Machine-learning estimates, not calculations

With ML-HSE06, we obtain for Fe on Si's site next to P on O's site in α-quartz SiO2 (P3221) a binding energy (positive if they attract) (Fe_Si(+1) + P_O(+2) → Fe_Si–P_O(+3)) of 3.68 eV.
With ML-HSE06, we obtain for the (Na_{Ga} + Ti_{Ga}) complex in β-Ga₂O₃ (C2/m) a binding energy (positive if they attract) (Na_Ga(-2) + Ti_Ga(+1) → Na_Ga–Ti_Ga(-1)) of 1.19 eV.
Calculations on the (Cu_{Zr} + Mn_{Hf}) complex in HfZrO₄ (Pc) (an ordered alloy) with ML-HSE06 yield a binding energy (positive if they attract) (Cu_Zr(0) + Mn_Hf(+1) → Cu_Zr–Mn_Hf(+1)) of 0.6 eV.
Calculations on the (Fe_{Ga} + Beᵢ) complex in GaP with ML-estimated HSE06 yield a binding energy (positive if they attract) (Fermi level at the conduction band's bottom) of 0.41 eV.